Predictions of a model fitted to DFT (not calculations).

[ML-r2SCAN+rVV10] bilayer MoMnTeO6 (remark: this method failed a lab check): work of separation = 0.541 J/m²
[ML-r2SCAN+rVV10] two-layer PdAsS (remark: this method failed a lab check): work of separation = 0.458 J/m²
[ML-r2SCAN+rVV10] two-layer NiS₄I (remark: this method failed a lab check): work of separation = 0.284 J/m²
[ML-r2SCAN+rVV10] two-layer Sr₂AsI₂ (remark: this method failed a lab check): work of separation = 0.208 J/m²
[ML-r2SCAN+rVV10] two-layer GaS₂ (remark: this method failed a lab check): work of separation = 0.279 J/m²
[ML-r2SCAN+rVV10] bilayer NbSe2I2 (group 12) (remark: this method failed a lab check): work of separation = 0.232 J/m²
[ML-r2SCAN+rVV10] two-layer TiNbSe₄ (remark: this method failed a lab check): work of separation = 0.356 J/m²
[ML-r2SCAN+rVV10] two-layer Nb₂ZrTe₆ (remark: this method failed a lab check): work of separation = 0.370 J/m²